Compound; Space group; Case; Theory; Remark; Result
In3AlO6; R-3; Te on O's site; ML-r2SCAN with HSE06 band edges; further charges may be stable; (0/1-) acceptor level above the valence band 3.5 eV
LaAlₓLu₁₋ₓO₃ (x = 0.5)/BaZrₓTi₁₋ₓO₃ (x = 0.75) heterojunction (substrate: SrSnO₃(001)); -; -; an ML model of a dielectric-dependent hybrid+SOC; this method failed a lab check; hole barrier from LaAl₀.₅Lu₀.₅O₃ into BaZr₀.₇₅Ti₀.₂₅O₃ 0.5 eV
Ca₃MgGe₂O₈; C2/c, No. 15; (310) slab; ML-r2SCAN; -; surface energy 1.1 J/m²
amorphous AlO (atomic ratio Al:O = 10:90); -; -; ML-r2SCAN+rVV10; a learned potential made the glass; modulus of elasticity 57 GPa
PbCoGeO₄; P2₁, No. 4; V_O migration, ion charge: 2, path: the easiest; ML-r2SCAN+U on a learned potential's paths; -; E_mig 0.6 eV
Zr3Zn3N; Fd-3m; -; ML-r2SCAN, from the Fermi surface; -; mean plasma energy ħω_p 1.8 eV
cubic CdSe(110) on cubic La₂O₃(110); -; -; ML-r2SCAN+rVV10 with HSE06 band edges; -; hole barrier from CdSe into La₂O₃ 1.0 eV
Bi₂Se₃ monolayer contacted by Mo(110); -; -; ML-r2SCAN+rVV10; -; unrelaxed work of adhesion 4.8 J/m²
TaSn₂/diamond(001) contact; -; -; ML-r2SCAN with HSE06 band edges; this method failed a lab check; electron Schottky barrier 4.1 eV
C₁₂H₁₆N₂O; P1̄, No. 2; -; ML-r2SCAN; -; average linear thermal expansion coefficient at 300 K 23 ×10⁻⁶ K⁻¹
Rb₂PbPd(BrO₂)₆; Fm3̄, No. 202; -; ML-r2SCAN+U; -; formation energy -0.6 eV atom⁻¹
InLaI₆; Imma, No. 74; -; ML-r2SCAN+U+rVV10; -; hole effective mass mp* 1.4 m₀
amorphous HfBMgZrON (17.6 at.% Hf, 9.9 at.% B, 7.3 at.% Mg, 3.4 at.% Zr, 56.8 at.% O and 4.9 at.% N); -; -; ML-r2SCAN with HSE06's shift; "a learned potential made the glass; this method failed a lab check"; estimated Tauc band gap 4.8 eV
WN/InP(001) contact; -; -; ML-r2SCAN; -; interfacial energy per unit area (γ_int) -1.1 J/m²
FeNiTi2; I4/mmm; -; ML-r2SCAN; -; plasma energy 4.4 eV
PmScSiO₅; P4/nmm, No. 129; (113) slab; ML-r2SCAN; 4f levels left out; VBM depth below vacuum 6.4 eV
Ca2SiSeO7; Pmm2; (011) surface, from the bulk band edges; ML-r2SCAN; -; VBM depth below vacuum 6.7 eV
La₂Lu₄O₉; P1, No. 1; -; ML-r2SCAN; -; clamped-ion permittivity ε∞ computed with the r2SCAN functional 4.0
AlAs/In0.25Al0.75As0.875P0.125 on InAs(001); -; -; ML-HSE06+SOC; this method failed a lab check; electron barrier from AlAs into In₀.₂₅Al₀.₇₅As₀.₈₇₅P₀.₁₂₅ 0.1 eV
amorphous SiLaON (34.4 at.% Si, 2.2 at.% La, 46.3 at.% O and 17.1 at.% N); -; -; ML-HSE06; a learned potential made the glass; estimated Eg (with band tails) 4.6 eV
W₂C(101) grown on ThCl₄(101); -; -; ML-r2SCAN+rVV10; this method failed a lab check; W_sep 1.1 J/m²
AgAlS₂(101) grown on Ba₂ZnN₂(001), lattice match 2; -; -; ML-r2SCAN+rVV10; this method failed a lab check; W_sep 0.9 J/m²
AgMg₂InSe₄; Cm, No. 8; Cuᵢ defect; an ML model of the study of a defect (r2SCAN+rVV10, against HSE06's band edges); further charges may be stable; defect formation energy for a midgap Fermi level, minimized over the allowed atomic chemical potentials 0.8 eV
Pt₁₁Ni₄In₉; Cmmm, No. 65; (100) slab; ML-r2SCAN; -; work function φ 4.5 eV
Ba₃MgPb₂O₈; Cm, No. 8; (010) slab; ML-r2SCAN; -; VBM depth below vacuum 5.6 eV
ordered Zn₂Hf₀.₈₇₅Ti₀.₁₂₅O₄; C2/m, No. 12; -; ML-r2SCAN; -; me* 0.9 m₀
PrAgSiO₅; P1̄, No. 2; at 300 K; ML-r2SCAN+U; -; isotopically pure lattice thermal conductivity 5 W/(m K)
Ti15IrS32; R3m; -; ML-r2SCAN+rVV10; -; estimated E_gap 0.0 eV
Ag4B9S9; P2/c; -; ML-r2SCAN; -; me* 0.7 m₀
YVB₄; P6/mmm, No. 191; (0001) slab; ML-r2SCAN; -; work function φ 3.3 eV
Hf₅Si₃/GaN(0001̄) contact; -; -; ML-r2SCAN with HSE06 band edges; this method failed a lab check; electron Schottky barrier 0.7 eV
Ca₃HfZr₂N₆; C2/m, No. 12; La_Ca defect, in the growth that favours it most; ML-r2SCAN with HSE06 band edges; further charges may be stable; formation energy (EF = Eg/2) -0.7 eV